Calculated results with some random noise added

Compound, Space group, Case, Functional, Remark, Result
theta-Al2O3, C2/m, Si_Al-H_i pair, approximate HSE06, at or just beyond a band edge in HSE06, (0/-2) level measured from the valence band maximum 6.36 eV
silicon, -, Bi_Si-V_Si pair, approximate HSE06, -, (+1/0) level measured from the valence band maximum 0.04 eV